formula & space group & functional & static k value \\
\hline
GeSbN3 & P21 & ML-DFT (r2SCAN) & 10.4 \\
NbPO$_{5}$ & Pnma & ML-r2SCAN+U & 15.8 \\
CaBa$_{5}$TeO$_{10}$ & R$\bar{3}$ & ML-hybrid DFT (HSE06) & 18.7 \\
IrKRbCl$_{5}$ & Cmcm & ML-hybrid DFT (HSE06) & 5.53 \\
Ga$_{2}$Zn$_{3}$Se$_{6}$ & R3 & ML-HSEsol & 9.2 \\
CrBaIO$_{6}$ & P312 & ML-DFT (r2SCAN) & 10.0 \\
Bi$_{2}$SnF$_{12}$ & P$\bar{1}$ & ML-r2SCAN and r2SCAN+rVV10 & 7.7 \\
Ga3TiO6 & Cm & ML-r2SCAN+U & 17.1 \\